# Properties predicted by machine learning for known or invented materials (not simulated directly)

Calculations on LaRh5Au2 [Immm] with ML-r²SCAN yield an elastic constant (C11) of 244 GPa.
With ML-r2SCAN+rVV10, we obtain for MgSe₂O₆F₂ [P3̄] an elastic constant (C11) of 70 GPa.
Calculations on La2ZnSe [Pmm2] with ML-r²SCAN yield an elastic constant (C11) of 90 GPa.
With ML-r²SCAN, we obtain for Pt₁₈La₅Ba₁₀ [P4/mbm] an elastic constant (C11) of 103 GPa.
With ML-r²SCAN, we obtain for PrSbO₄ [P2₁/c] an elastic constant (C11) of 195 GPa.
With ML-r²SCAN, we obtain for TcCoCa₅Sr₅N₁₀ [C2/m] an elastic constant (C11) of 146 GPa.
With ML-r²SCAN, we obtain for Hf₃Mg₂ [Cmce] an elastic constant (C11) of 131 GPa.
Calculations on Ga₂InSc [P4/mmm] with ML-r²SCAN yield an elastic constant (C11) of 121 GPa.
Calculations on Cr₆CuMo [Pmm2] with ML-r²SCAN yield an elastic constant (C11) of 273 GPa.
With ML-r²SCAN, we obtain for InZn₈Mg₃ [R3m] an elastic constant (C11) of 99 GPa.
Calculations on GaLa₇Ba₂ [P4̄m2] with ML-r²SCAN yield an elastic constant (C11) of 36 GPa.
Calculations on YCrGePb₃O₃ [P4/nmm] with ML-r2SCAN+rVV10 yield an elastic constant (C11) of 132 GPa.
Calculations on Ga₂Ru₃Ce [P6/mmm] with ML-r²SCAN yield an elastic constant (C11) of 234 GPa.
Calculations on SnAuAg₂ [Fm3̄m] with ML-r²SCAN yield an elastic constant (C11) of 104 GPa.
With ML-r²SCAN, we obtain for NiOs₄Ge [I422] an elastic constant (C11) of 487 GPa.
With ML-r²SCAN, we obtain for Sc₆Ge₂BiY₃ [P1] an elastic constant (C11) of 123 GPa.